Approximate values: calculated results with some random noise added.

Approximate r2SCAN meta-GGA puts the migration barrier for 3D diffusion for N migration by the vacancy mechanism in Al2O3 (R-3c, corundum, on O's site, paired with a vacancy of O, charge +1) at about 2.4 eV.
In the approximate r²SCAN+rVV10 with HSE06 band edges description of In2Se3-tet on HfS3, the conduction band offset ΔE_c (positive if lower in the bottom layer) is about 0.75 eV.
Estimated conduction band offset ΔE_c (positive if lower in the bottom layer) for ZrSeS/HfS2 bilayer (approximate r²SCAN+rVV10 with HSE06 band edges): about -0.01 eV.
The table lists the approximate HSE06 hybrid DFT migration barrier for 3D diffusion for Au migration by the interstitial mechanism in SiGe (F-43m, ordered zinc-blende, charge +1) as 0.02 eV.
Our approximate r2SCAN meta-GGA estimate of the trap level E_t − E_v (2-/3-) for the V_Mo-Ti_Mo associate in molybdenite (molybdenum disulfide) (P63/mmc) (remark: Ti_Mo–v_Mo(-3) may not be converged) is about 1.0 eV.
For the GaAs/Ge(001) heterojunction with Na incorporated interstitially at the interface (at a coverage of 0.78 × 10¹⁴ atoms cm⁻²), the interface segregation energy with respect to a bulk-like site in GaAs at the approximate r2SCAN meta-GGA level of theory is about -0.2 eV.
The segregation energy from bulk Si obtained with approximate HSE06 hybrid DFT for B_Ge or B_Si at the interface between Si and the Si0.75Ge0.25(001) substrate (at a coverage of 1.66 × 10¹⁴ atoms cm⁻²) (remark: the alloy is an ordered stand-in) is -0.2 eV.
The highest transition state energy for dopant hopping for N migration by the vacancy mechanism in LaAlO3 (R-3c, rhombohedral, on O's site, paired with a vacancy of O, charge +1), according to approximate r2SCAN meta-GGA, is 1.0 eV.
Going by approximate r2SCAN meta-GGA, the trap level E_t − E_v (2-/3-) for the H_i-V_W associate in 2H-tungsten disulfide (remark: v_W–H_i(-3) may not be converged; at or just beyond a band edge in HSE06) should be 0.83 eV.
For a system consisting of the S-doped Cu Σ3(112) GB (substitution at the open site), the approximate r²SCAN (VASP, on a learned potential's structure, cutoff ev: 450, mesh ang: 32) segregation energy per defect is about -0.42 eV.
If approximate HSE06 hybrid DFT is used for the Si_Zr-Sc_Zr associate in m-zirconia (remark: some electrons of Sc_Zr–Si_Zr(-2) may be the host's own), the resulting pair binding energy (positive means attraction) for Sc_Zr′ + Si_Zr′ -> (Sc_Zr-Si_Zr)′′ is about 0.25 eV.
Q: What is the approximate r²SCAN+rVV10 with HSE06 band edges valence band offset ΔE_v (positive if lower in the top layer) for PtTeSe/MoTe2 bilayer (remark: this method failed a lab check: barrier for holes)? A: 0.00 eV.
We report the approximate HSE06 hybrid DFT metastable trap level E_t − E_v (3-/4-) for the W_Hf-La_Hf associate in monoclinic hafnium oxide (remark: some electrons of La_Hf–W_Hf(-4) may be the host's own) as about 5.74 eV.
Method: approximate r2SCAN meta-GGA; property: E_mig along [1 0 0]; structure: As_i diffusion in polar orthorhombic hafnium oxide (charge state -1); value: about 0.57 eV.
